PbNd3Sn3VO14 (C2/c) by ML-r2SCAN => mean κ$_{lat}$ at 300 K with no phonon–isotope scattering (r2SCAN phonon BTE) 1.7 W/(m·K)